Properties predicted by machine learning for known or invented materials (not simulated directly).

Task: estimate the ML-r²SCAN with HSE06 band edges result for Puᵢ in monoclinic SnPu₂O₆ [C2/c] (in the growth that favours it most) (remark: further charges may be stable).
Answer: defect formation energy at mid-gap 2.6 eV

Q: What does an ML model of the study of a defect (r²SCAN+rVV10, against HSE06's band edges) give for Cᵢ in tetragonal Be₅Sb₂Te₄ [I4₁/amd] (remark: further charges may be stable)?
A: The defect formation energy (DFE) with EF at the center of the band gap, under defect-favoring growth conditions is 3.9 eV.